Approximate values from a learned model:

Within ML-r2SCAN+rVV10, CsGaZrBr₆ (P3̄1c) is found to have a hole effective mass of 11.5 m₀.
Within ML-r2SCAN+rVV10, Ga₀.₃₃As₀.₁₆Se₀.₅₁ glass (remark: a learned potential made the glass) is found to have a volumetric mass density of 4.74 g/cc.
A neutral oxygen-site vacancy (VO) in Y₂GeO (C2) (oxygen-rich environment) was studied in ML-r2SCAN meta-GGA, where its ΔEf equals 6.61 eV.
WRu₂Be (Fm3̄m) was studied in ML-r2SCAN meta-GGA, where its estimated bandgap energy equals 0.00 eV.
Within ML-r2SCAN+rVV10, Ta₀.₅₄Si₀.₄₆ glass (mass density 2.236 g cm⁻³) (remark: a learned potential made the glass) is found to have an elastic modulus of 201 GPa.
Within ML-r2SCAN with HSE06's shift, amorphous Si55Mg40Al5 oxide (remark: a learned potential made the glass; this method failed a lab check) is found to have an estimated Tauc-plot optical bandgap of 6.02 eV.
Sr-terminated orthorhombic perovskite-structured SrHfO₃(010) with a Ce(111) overlayer was studied in ML-r2SCAN+rVV10 (remark: this method failed a lab check), where its work of separation equals 1.23 J/m².
Within ML-r2SCAN meta-GGA, non-crystalline Fe₀.₆₅Hf₀.₂₁Ta₀.₀₉Sr₀.₀₅ (remark: a learned potential made the glass) is found to have a volumetric mass density of 10.12 g/cc.
SrO-terminated cubic perovskite-structured SrTiO₃(001) with a Pb(111) overlayer was studied in ML-r2SCAN+rVV10 (remark: this method failed a lab check), where its work of separation equals 0.48 J/m².
Within an ML model of a learned potential, Si₀.₄₃La₀.₄Sr₀.₁₇O₁.₆₃ glass is found to have a volumetric mass density of 4.54 g/cc.
Within ML-r2SCAN+rVV10, Si–C–H glass (10 at.% Si, 74 at.% C and 16 at.% H, mass density 2.283 g cm⁻³) (remark: a learned potential made the glass) is found to have an elastic modulus of 214 GPa.
The (101̄) facet of KInPt₂O₆ (C2/c) (from the bulk band edges) was studied in ML-r2SCAN meta-GGA, where its ionization energy equals 5.63 eV.
Within ML-r2SCAN+rVV10, Si-terminated FeSi-structured CoSi(111) with an Ag(001) overlayer (remark: this method failed a lab check) is found to have a work of separation of 2.29 J/m².
Within ML-r2SCAN meta-GGA, the (100) facet of La₂Co₃ (Cmce) is found to have a WF of 2.42 eV.
Ba₈Ni₃Ag₂Pt₇ (P3̄1m) was studied in ML-r2SCAN meta-GGA, where its estimated bandgap energy equals 0.00 eV.
the junction between GaAs and InAsP (P content 56.25%) (substrate: AlAs(001)) was studied in ML-HSE06 + SOC (remark: this method failed a lab check), where its conduction band discontinuity ΔEc (positive if higher in InAs₀.₄₃₇₅P₀.₅₆₂₅) equals -0.32 eV.